Estimated by a model fitted to DFT

- wurtzite GaN, nearest-neighbor pair of rhenium at a gallium site and arsenic substituting for nitrogen: ML-HSE06 charge-conserving binding energy for As_N(0) + Re_Ga(0) → As_N–Re_Ga(0) 0.59 eV
- α-Al2O3, C_Al substitution next to an I_O substitution: ML-estimated HSE06 binding energy (positive if they attract) (C_Al(-3) + I_O(+1) → C_Al–I_O(-2)) 3.72 eV
- diamond cubic Si (Fd-3m), interstitial Si next to interstitial vanadium (V, which isn't a vacancy): ML-estimated HSE06 binding energy of the complex for Fermi level at the conduction band minimum (energy released on pairing) 2.45 eV
- 3C-SiC, B substituting for Si immediately neighbouring Be occupying one Si site: ML-HSE06 neutral-state association energy 0.63 eV
- zinc-blende InP, Ba occupying one In site as a nearest neighbour of Cr at an interstitial site: surrogate HSE06 pair binding energy (Ba_In(-1) + Cr_i(+2) → Ba_In–Cr_i(+1)) 0.96 eV
- SiGe, ordered as zinc blende (the real alloy is random), P on Ge's site next to Pt on Ge's site: ML-estimated HSE06 binding energy (positive if they attract) (Fermi level at the conduction band's bottom) 0.65 eV
- orthorhombic Si2N2O, N_O substitution next to tungsten substituting for silicon: estimated HSE06 binding energy for N_O(-1) + W_Si(-1) → N_O–W_Si(-2) -0.49 eV
- wurtzite AlN (P63mc), C_i-Co_i pair: ML-HSE06 binding energy (positive if they attract) (C_i(0) + Co_i(+1) → C_i–Co_i(+1)) 1.21 eV
- monoclinic HfO2 (P21/c), Hf_i interstitial beside N substituting for O: estimated HSE06 neutral binding energy 3.95 eV
- bixbyite Y2O3, complex of substitutional aluminum on the yttrium sublattice and a chlorine atom at an interstitial site: ML-predicted HSE06 neutral complex dissociation energy 0.82 eV
- anatase TiO2 (I41/amd), nearest-neighbour configuration of Al on the Ti sublattice and Sc on the Ti sublattice: surrogate HSE06 binding energy (attraction positive) for Al_Ti(0) + Sc_Ti(+1) → Al_Ti–Sc_Ti(+1) 0.66 eV
- InGaZnO4 (P2/m), first-neighbour pair formed by one Ti atom in place of a host Ga atom and the S-on-O substitution, an ordered alloy: ML-HSE06 neutral binding energy -0.18 eV
- Hf0.5Zr0.5O2 in hafnia's polar orthorhombic form, with Hf and Zr in alternate (001) planes, Cd-on-Zr substitution and substitutional Si on the Hf site on neighbouring sites: ML-predicted HSE06 binding energy (positive if they attract) (between neutral defects) 1.01 eV
- m-ZrO2, Fe_i interstitial beside Si at a Zr site: surrogate HSE06 complex binding energy, Si_Zr(-1) + Fe_i(0) → Si_Zr–Fe_i(-1) 1.02 eV
- bulk 2H-MoS2, Mg on Mo's site next to Re on Mo's site: ML-predicted HSE06 binding energy of the pair in charge state -2 1.09 eV
- ZB GaAs, Lu on the Ga site paired with interstitial N: surrogate HSE06 neutral complex dissociation energy 0.37 eV
- β-Ga2O3 (C2/m), substitutional Hf on the Ga sublattice next to substitutional Lu on the Ga sublattice: ML-estimated HSE06 association energy for Hf_Ga(+1) + Lu_Ga(0) → Hf_Ga–Lu_Ga(+1) 0.07 eV
- 2H-WS2, extra Cl atom between lattice sites and Fe substituting for W on neighbouring sites: ML-HSE06 energy lowering upon pairing, Fe_W(0) + Cl_i(+1) → Fe_W–Cl_i(+1) 0.52 eV
- bulk hexagonal BN, F_N-Mg_B complex: ML-predicted HSE06 reaction energy gain for F_N(+2) + Mg_B(-1) → F_N–Mg_B(+1) 4.97 eV
- cubic In2O3, nearest-neighbor pair of substitutional P on the O sublattice and a P atom occupying an In site: surrogate HSE06 binding energy with the Fermi level at the conduction band's bottom 2.14 eV
- cubic BAs (F-43m), Ag on B's site next to Be on B's site: estimated HSE06 energy lowering upon pairing, Ag_B(-1) + Be_B(-1) → Ag_B–Be_B(-2) -0.16 eV
- β-Si3N4, Re on Si's site next to Zr on Si's site: ML-HSE06 pair binding energy (Re_Si(+1) + Zr_Si(0) → Re_Si–Zr_Si(+1)) 0.27 eV
- α-quartz SiO2, Ag_Si-H_i complex: ML-HSE06 fixed-charge binding energy (q = -1) 3.64 eV
- cubic Sc2O3 (Ia-3), Te on O's site next to interstitial Be: estimated HSE06 stabilization energy of the pair in Te_O(+2) + Be_i(+2) → Te_O–Be_i(+4) -0.59 eV